Estimates for ideal, clean interfaces

At the ML-predicted r2SCAN+rVV10 level, WC(11-20) (P-6m2) on Ca3V2O8(11-2) (C2/m) (remark: this method failed a lab check: work of separation) shows an interfacial work of separation of 1.97 J/m2. According to ML-predicted r2SCAN+rVV10, Ta2Si(101) (I4/mcm) on PtTe(0001) (R-3m) has an interfacial work of separation of 1.65 J/m2.